# Estimates from a network trained on simulations for known or invented materials

Within ML-r²SCAN+U, KSrFeO3 (Cmce) (at 300 K) is found to have a phonon frequency at which cumulative κ_lat reaches 50% of the total of 57 cm⁻¹. Within ML-r²SCAN+rVV10, trigonal Cs3As2H9 (P-3m1) (calculated at 300 K) is found to have a phonon frequency at which cumulative κ_lat reaches 50% of the total of 28 cm⁻¹. trigonal Cs3As2Br9 (P-3m1) (calculated at 300 K) was studied in ML-r²SCAN+rVV10, where its phonon frequency at which cumulative κ_lat reaches 50% of the total equals 25 cm⁻¹. orthorhombic LiAlSi2C3 (Cmc21) (calculated at 300 K) was studied in ML-r2SCAN, where its phonon frequency at which cumulative κ_lat reaches 50% of the total equals 139 cm⁻¹. Ag2SrSiSe4 (Pmn21) (at 300 K) was studied in ML-r²SCAN+rVV10, where its phonon frequency at which cumulative κ_lat reaches 50% of the total equals 22 cm⁻¹. Within ML-r2SCAN, monoclinic SiB2O5 (P21/c) (calculated at 300 K) is found to have a phonon frequency at which cumulative κ_lat reaches 50% of the total of 89 cm⁻¹. trigonal NiPtF6 (P-3c1) (calculated at 300 K) was studied in ML-r2SCAN, where its phonon frequency at which cumulative κ_lat reaches 50% of the total equals 59 cm⁻¹. Within ML-r²SCAN+U, rhombohedral CsCu2NbO4 (R-3m) (calculated at 300 K) is found to have a phonon frequency at which cumulative κ_lat reaches 50% of the total of 63 cm⁻¹.